Please note that all values here are machine-learned estimates of the indicated method's results, not actual calculations or measurements. Some random noise has been added.

Next is interstitial O at an interface site in the Hf5Sn3 (relaxed from COD 1523285)/SiGe(110) stack (remark: an idealized interface), where ML-predicted r²SCAN puts the segregation energy (minimum dopant energy over interface sites minus its energy within the semiconductor) at about -1.7 eV.
In the ML-predicted r²SCAN description of an interstitial Nb atom at the plane of contact between TaGe2 and Si(001) (remark: an idealized interface), the bulk-to-interface segregation energy is about -2.7 eV.
The table lists the ML-predicted r²SCAN best-site segregation energy (interface minus semiconductor interior) for one Fe atom in an interstitial position in the interfacial region of LaS/Ge(001) (remark: an idealized interface) as -1.68 eV.
ML-predicted r²SCAN predicts the segregation energy per dopant atom for an interstitial W atom at the interface that Si(110) forms with La (remark: an idealized interface) to be about -2.48 eV.
What does ML-predicted r²SCAN give for the energy of segregation (dopant at the optimal interface site minus dopant in the semiconductor) of one B atom in an interstitial position at the interface between In and Si(111) (remark: an idealized interface)? about -2.07 eV.
Property: bulk-to-interface segregation energy; system: one W atom in an interstitial position at the plane of contact between Y3Ge5 and Si(111) (remark: an idealized interface); ML-predicted r²SCAN value: -0.6 eV.
